Crystal  Symmetry  Theory  Average hole effective mass (HSE06) [m0]
Na₂SrTa₂O₇  I4/mmm  ML-HSE06 with spin-orbit coupling where it matters, averaged at 300 K, over all directions  2.82